Predictions of a model fitted to DFT for possibly hypothetical materials (not simulated directly).

[ML-r²SCAN+rVV10] NbO6SnTa [Cm]: estimated electronic band gap = 2.3 eV
[ML-r²SCAN with HSE06 band edges] O2ScSeY [P21/m], point defect Zr_Y (remark: further charges may be stable): charge-state transition level (+/0) referenced to the VBM = 2.7 eV
[ML-HSE06 + SOC] Al0.1875Ga0.8125As/GaP0.8125Sb0.1875 on GaAs(001) (remark: this method failed a lab check): electron barrier from Al0.1875Ga0.8125As into GaP0.8125Sb0.1875 = 0.1 eV
[ML-r²SCAN+rVV10] CuRb2S4Ta [Fddd] (remark: without LO-TO splitting): highest-frequency Γ mode without LO–TO splitting = 439 1/cm
[ML-r²SCAN+rVV10 with HSE06 band edges] CuGaTeSe [Cc], Ni on Ga's site (remark: further charges may be stable): charge-state transition level (0/-) referenced to the VBM = 0.3 eV
[ML-r²SCAN+rVV10] SrPS3 in bilayer form (remark: this method failed a lab check): work of separation W_sep = 0.23 J/m^2
[ML-HSE06 + SOC] AlxGa1−xN (x = 0.1875)/MgxZn1−xO (x = 0.125) interface, coherently strained to (10−10)-oriented ZnO (remark: this method failed a lab check): hole barrier from Al0.1875Ga0.8125N into Mg0.125Zn0.875O = 0.0 eV
[ML-r²SCAN+rVV10 with HSE06 band edges] tetragonal K2PtCl4 (201) covered by cubic NaBr (110): hole barrier from NaBr into K2PtCl4 = -0.5 eV
[ML-r²SCAN] FeGe3LiRh [P-3m1], (0001) surface: work function = 3.5 eV
[ML-r²SCAN with HSE06 band edges] CaAg/InAs (001) (remark: this method failed a lab check): barrier height Φ_Bn = -0.8 eV
[ML-r²SCAN] CoSi5Sn3 [P63/mcm]: formation energy from the elements = 0.2 eV atom⁻¹
[ML-r²SCAN+rVV10 with HSE06 band edges] cubic AlAs (110) covered by chalcopyrite MgGeP2 (100): hole barrier from MgGeP2 into AlAs = 0.0 eV
[ML-r²SCAN+rVV10] cubic Nb3Al2C (110) on cubic BAs (110) (remark: this method failed a lab check): W_sep = 2.5 J/m^2
[ML-r²SCAN+rVV10 with HSE06 band edges] monoclinic As2Te3 (100) covered by stannite Ag2ZnSnS4 (001): hole barrier from Ag2ZnSnS4 into As2Te3 = -0.2 eV
[ML-r²SCAN] Ni4P16Ta [C2/c], (001) surface: surface energy = 0.9 J/m^2
[ML-r²SCAN] As4Ga3NaO16 [P63mc] (remark: without LO-TO splitting): highest-frequency Γ mode without LO–TO splitting = 1012 1/cm
[ML-r²SCAN with HSE06 band edges] barite-type cesium perchlorate, point defect N_O, in the growth that favours it most (remark: further charges may be stable): E_form (E_F at midgap) = 3.8 eV
[ML-PBEsol+U] InO4Ru [P1]: static dielectric constant ε_0 = 31
[an ML model of the study of a defect (r²SCAN, against HSE06's band edges)] BeO4Zn3 [I-42m], point defect Li_Zn (remark: further charges may be stable): defect formation energy E_f (E_F at midgap, most favorable chemical potentials) = 0.5 eV
[ML-r²SCAN] Bi4CoRhV2 [Immm]: B_0 = 57 GPa
[ML-r²SCAN+rVV10] In3P3Se9Si11Te10 [P-1]: B_0 = 16 GPa
[ML-r²SCAN] Ca4Mg [C2/c]: estimated electronic band gap = 0.0 eV
[ML-r²SCAN+rVV10 with HSE06 band edges] orthorhombic perovskite NaMgF3 (010) covered by monoclinic HfO2 (111): hole barrier from HfO2 into NaMgF3 = 2.7 eV
[ML-r²SCAN] Ca3I4Mg2O8Si2Sn [P1]: B_0 = 31 GPa